ML estimates for materials that may not exist.

Sc5Si3 on top of diamond(111) was studied in ML-r²SCAN with HSE06 band edges (remark: this method failed a lab check), where its ΦBn equals 4.05 eV.